compound & space group & method & plasmonic quality factor −ε$_1$/ε$_2$ at 633 nm \\
\hline
Lu$_5$Re$_2$C$_7$ & P4/mmm & ML-r2SCAN & 0.01 \\